At the ML-r2SCAN level, Ge2 Hf1 O7 Sr1 in C2 shows a gap slope with pressure of 45 meV/GPa.

According to ML-r2SCAN, Cd1 Ga1 La1 in P63/mmc has a unscreened plasma energy of free electrons of 2.4 eV.

According to ML-r²SCAN+rVV10, Li2 P2 Rb1 Y1 in P-3m1 has a density of 3.2 g/cm³.

At the ML-r²SCAN+rVV10 level, a film of fcc Ni(100) on cubic AlAs(110) shows an interface dipole of 0.4 eV.